Estimated by a model fitted to DFT

Compound & Symmetry & System & Theory & Pair binding energy at total charge 0 [eV] \\
\hline
monoclinic HfO2 & P21/c & complex of cadmium on the hafnium site and silicon at an oxygen site & ML-predicted HSE06 & 2.31 \\